Surrogate-model predictions

{"formula": "2H-WS2", "sg": "P63/mmc", "case": "Zn on W's site next to interstitial H", "xc": "ML-predicted HSE06 hybrid DFT", "complex binding energy (positive means attraction) for Fermi energy at the valence band edge [eV]": 0.9}
{"formula": "MgO", "case": "In-Ti pair (In_Mg–Ti_Mg)", "xc": "ML-estimated HSE06 hybrid DFT", "remark": "shallow levels aren't counted", "(+3/+2) charge transition level above the VBM [eV]": 2.65}